| formula | symmetry | theory | result |
|---|---|---|---|
| Ag₂₄Si₇BO₃₂ | R3 | ML-r2SCAN, quasi-harmonic to first order | mean linear thermal expansion at 300 K by r2SCAN 9.7 10⁻⁶/K |
| BeHfO₃ (beryllium hafnium oxide) | R-3c | ML-r2SCAN, quasi-harmonic to first order | mean linear thermal expansion at 300 K by r2SCAN 3.1 10⁻⁶/K |
| NbMnPt6 | P4/mmm | ML-r²SCAN | mean linear thermal expansion at 300 K 8.8 ppm/K |
| Zn₂CuSe₃ (zinc copper selenide) | P-1 | ML-r2SCAN+rVV10 | mean linear thermal expansion at 300 K 8.9 ppm/K |
| YNiSi₃ (yttrium nickel silicide) | Cmmm | ML-r2SCAN, quasi-harmonic to first order | mean linear thermal expansion at 300 K by r2SCAN 9.2 10⁻⁶/K |
| O6NiC4 | I4/mmm | ML-r2SCAN, quasi-harmonic to first order | mean linear thermal expansion at 300 K by r2SCAN 12.0 10⁻⁶/K |
| W2VO6 | P42/mnm | ML-r2SCAN+U | mean linear thermal expansion at 300 K 3.9 ppm/K |
| Ho3Sc5B6C2 | P4332 | ML-r²SCAN | mean linear thermal expansion at 300 K 7.2 ppm/K |
| Mg₃₀CdSb₃P | Pm-3m | ML-r2SCAN, quasi-harmonic to first order | mean linear thermal expansion at 300 K by r2SCAN 20.6 10⁻⁶/K |
| CsTa₃O₈ (cesium tantalum oxide) | P2₁/c | ML-r2SCAN, quasi-harmonic to first order | mean linear thermal expansion at 300 K by r2SCAN 7.7 10⁻⁶/K |
| intermetallic TaAg₂ | I4/mmm | ML-r2SCAN, quasi-harmonic to first order | mean linear thermal expansion at 300 K by r2SCAN 13.3 10⁻⁶/K |
| Na₂Si₂ (sodium silicide) | Ama2 | ML-r2SCAN+rVV10, quasi-harmonic to first order | mean linear thermal expansion at 300 K by r2SCAN 29.0 10⁻⁶/K |
| Ta7InGaPt7 | R-3m | ML-r²SCAN | mean linear thermal expansion at 300 K 7.6 ppm/K |
| BaLaAgSe₃ (barium lanthanum silver selenide) | Cmcm | ML-r2SCAN, quasi-harmonic to first order | mean linear thermal expansion at 300 K by r2SCAN 15.7 10⁻⁶/K |
| La₂Ga₃Fe₉B₂ (lanthanum gallium iron boride) | P-3m1 | ML-r²SCAN | mean linear thermal expansion at 300 K 11.2 ppm/K |
| Al2GaFe3Au12 | P2/m | ML-r2SCAN, quasi-harmonic to first order | mean linear thermal expansion at 300 K by r2SCAN 16.4 10⁻⁶/K |